Estimated by a model fitted to DFT

When N migration by the vacancy mechanism in SiC in F-43m (3C, on C's site, paired with a vacancy of C, charge -1) is calculated with ML-estimated r2SCAN, the migration barrier is 3.85 eV.